Calculated results with some random noise added

monoclinic hafnia, Al_Hf–Sr_Hf pair; approximate HSE (remark: the host may rearrange around Al_Hf–Sr_Hf(0); the host may rearrange around Sr_Hf(0)); E_bind (Al_Hf⁰ + Sr_Hf⁰ → (Al_Hf–Sr_Hf)⁰, positive if bound) 1.54 eV
HfZrO4 (space group Pc), Ta on Hf's site next to a vacancy of Hf, an ordered alloy; approximate HSE (remark: v_Hf can rearrange into a lower defect); E_bind (Ta_Hf⁺ + Va_Hf²⁻ → (Ta_Hf–Va_Hf)⁻, positive if bound) 0.32 eV